A fitted model's guesses for materials that may not exist (not calculations)

With ML-HSE06 hybrid DFT, we obtain for (NO)(PF6) (space group I4) an estimated E_gap of 4.61 eV.